Predictions of a model fitted to DFT for known or invented materials (not simulated directly).

Q: What does ML-HSE06 hybrid DFT give for Ca₂GeO₃Cl₂ (I4/m, no. 87)?
A: The electronic contribution to the dielectric constant is 2.93.

Task: estimate the ML-PBEsol+U result for Mg₃Mo₂Si₃O₁₂ (Ia-3d, no. 230).
Answer: ε_s 15.5

Task: estimate the ML-r²SCAN+rVV10 with HSE06 band edges result for an Au-on-Bi substitution (AuBi) in Fr₂NaBi (P6₃/mmc, no. 194) (remark: further charges may be stable).
Answer: (-/0) thermodynamic transition level above the valence band edge 0.55 eV

Task: estimate the ML-r2SCAN meta-GGA result for Na₂SO₂ (C2/m, no. 12).
Answer: formation energy from the elements -1.55 eV/atom

Q: What does ML-r²SCAN+rVV10 give for Fr₃Rb₁₂Pb₃I₁₉Cl₂ (R-3c, no. 167)?
A: The compression modulus is 13.2 GPa.

Q: What does ML-HSE06 hybrid DFT give for interstitial O (Oᵢ) in CaAl₂O₄ (P2₁/m, no. 11) (remark: further charges may be stable)?
A: The (-/0) thermodynamic transition level above the valence band edge is 3.03 eV.

Task: estimate the ML-r2SCAN meta-GGA result for Ni3GaSn2 (P6/mmm).
Answer: intrinsic resistivity at 300 K 10.0 μΩ cm

Task: estimate the ML-r²SCAN+rVV10 with HSE06 band edges result for a Ni-on-Mg substitution (NiMg) in ordered Mg₀.₅Zn₀.₅Se (I-42d, no. 122) (growth conditions giving the lowest defect formation energy) (remark: further charges may be stable).
Answer: formation energy for E_F in the middle of the band gap 0.56 eV

Q: What does ML-r²SCAN+rVV10 give for the (W_S + S_W) defect complex in Al₄WSe₆S₂ (R3m, no. 160) (charge: 0)?
A: The energy required to interchange two atoms on nearby lattice sites is 7.11 eV.

Q: What does ML-DD-RSH-CAM give for interstitial Fr (Frᵢ) in FrYS₂ (R-3m, no. 166) (remark: further charges may be stable)?
A: The (0/+) thermodynamic transition level above the valence band edge is 3.71 eV.

Q: What does ML-r2SCAN meta-GGA give for Cd3Ir on amorphous ZrO2 (remark: a learned potential made the glass; this method failed a lab check)?
A: The Φ_m,eff is 3.87 eV.

Q: What does ML-r²SCAN+rVV10 with HSE06 band edges give for the rhombohedral LaCuO₂(01-12)/trigonal Si₃N₄(10-10) interface?
A: The VBO (LaCuO₂ relative to Si₃N₄) is -0.02 eV.

Task: estimate the ML-r²SCAN+U result for TaCoAs₃O₁₁ (P4₂nm, no. 102).
Answer: formation energy from the elements -1.78 eV/atom

Task: estimate the ML-r²SCAN+rVV10 with HSE06 band edges result for the trigonal La₂O₃(0001)/tetragonal ScPO₄(110) interface, coincidence cell 2.
Answer: VBO (La₂O₃ relative to ScPO₄) 1.51 eV

Task: estimate the ML-r2SCAN meta-GGA result for SrIn₂ (P-1, no. 2).
Answer: ħω_p 2.41 eV

Task: estimate the ML-r²SCAN+D3 result for amorphous As85S15 (remark: a learned potential made the glass).
Answer: estimated gap without tail states 1.35 eV

Task: estimate the ML-r2SCAN meta-GGA result for ZrCo₂Al (Pmma, no. 51).
Answer: estimated band-gap energy 0.00 eV

Q: What does ML-HSE06 + spin-orbit coupling give for the InₓAl₁₋ₓAs (x = 0.1875)/InₓAl₁₋ₓP (x = 0.75) heterojunction grown on GaAs(001) (remark: this method failed a lab check)?
A: The CBO (In₀.₇₅Al₀.₂₅P relative to In₀.₁₈₇₅Al₀.₈₁₂₅As) is 0.01 eV.

Q: What does ML-r2SCAN meta-GGA give for Ca₂Mg₈SiAg₂O₁₃ (Pmc2₁, no. 26)?
A: The effective mass of electrons is 0.48 m0.

Q: What does ML-r²SCAN+rVV10 give for amorphous Y28Ge35Te37 (remark: a learned potential made the glass)?
A: The E-modulus is 43.7 GPa.

Q: What does ML-r2SCAN meta-GGA give for Ti₅FeCo₈Ni₂Pt₂ (Pm, no. 6)?
A: The estimated band-gap energy is 0.00 eV.

Q: What does ML-r²SCAN with HSE06 band edges give for an As-on-Te substitution (As_Te) in TlVTeO₆ (Cc, no. 9) (remark: further charges may be stable)?
A: The (-/0) thermodynamic transition level above the valence band edge is 0.86 eV.

Q: What does ML-r2SCAN meta-GGA give for LaTa₂Fe₃ (P4/mmm, no. 123) (remark: without LO-TO splitting)?
A: The maximum zone-center phonon frequency (no LO-TO splitting) is 270 cm⁻¹.

Q: What does ML-r²SCAN+rVV10 with HSE06 band edges give for pyrochlore La₂Zr₂O₇(110) contacted by orthorhombic Ir₂Si(010) (remark: this method failed a lab check)?
A: The Schottky barrier height for electrons is 2.27 eV.

Task: estimate the ML-r2SCAN meta-GGA result for Be₁₀Ni₃MoRuPt₃ (P1, no. 1).
Answer: compression modulus 201 GPa

Task: estimate the ML-r²SCAN+rVV10 with HSE06 band edges result for monolayer GaSe on NbN(100) (remark: this method failed a lab check).
Answer: Schottky barrier height for electrons 0.38 eV

Task: estimate the ML-DD-RSH-CAM result for an Au-on-Ga substitution (AuGa) in MgGa₂O₄ (Imma, no. 74) (remark: further charges may be stable).
Answer: (0/+) thermodynamic transition level above the valence band edge 2.31 eV

Q: What does ML-r2SCAN meta-GGA give for Hg dissolved in Ta at 500 K?
A: The Gibbs energy of GB segregation is -0.51 eV.

Q: What does ML-r2SCAN meta-GGA give for K8ZnRe2O18 (P42/mnm)?
A: The modulus of elasticity in shear is 14.8 GPa.

Task: estimate the ML-r²SCAN+rVV10 result for the (011) facet of RbTl₄Br₅ (Immm, no. 71).
Answer: surface formation energy 0.23 J/m²

Q: What does ML-r2SCAN meta-GGA give for Mo₂Ge₃ (P-4c2, no. 116)?
A: The intrinsic resistivity at 300 K is 114 μΩ cm.

Q: What does ML-r2SCAN meta-GGA give for the (001) surface of Sr2Mg3O4Br2 (I4/mmm) (from the bulk band edges)?
A: The IP is 6.36 eV.